formula & space group & system & theory & remark & result \\
\hline
tetragonal CdCu$_{15}$Ga$_4$(210) slab & #123 & - & ML-PBEsol & - & γ$_{surf}$ 1.5 J m-2 \\
hexagonal CaIn$_2$P$_2$ & #194 & P-site S, in the growth that favours it most & ML-r²SCAN with HSE06 band edges & further charges may be stable & defect formation energy E^f for a mid-gap Fermi level 1.6 eV \\